| Formula | Symmetry | Case | Method | Remark | Result |
|---|---|---|---|---|---|
| NiMgSe2 | I-42d, no. 122 | Vac_{Se} | ML-HSE | further charges may be stable | (0/-) level relative to the valence band maximum 1.86 eV |
| Si with a Ba0.7Si0.3O1.3 overlayer | - | - | ML-r2SCAN with hybrid band edges | a learned potential made the glass; this method failed a lab check | conduction-band offset (Ba0.7Si0.3O1.3 minus Si) 1.65 eV |
| Ga3Y2K5Te10 | P1, no. 1 | - | ML-r2SCAN and r2SCAN+rVV10 | - | high-frequency dielectric constant 5.97 |
| AuLaBaTeSe2 | Cmcm, no. 63 | P_{Se}, at the chemical potential limit most favorable to the defect | ML-r2SCAN+rVV10 with HSE06 band edges | further charges may be stable | defect formation energy E^f for a mid-gap Fermi level 1.49 eV |